# Learned estimates of DFT results for known or invented materials (not simulated directly)

With ML-r2SCAN, we obtain for Tl3RuF6 (C2/m, no. 12) an energy of the next same-spin conduction band above the lowest conduction band of 0.54 eV.
With ML-r2SCAN with HSE06's shift, we obtain for amorphous Sn77Ga19S4 oxide (remark: a learned potential made the glass; this method failed a lab check) an index of refraction (n) for 633 nm light of 2.038.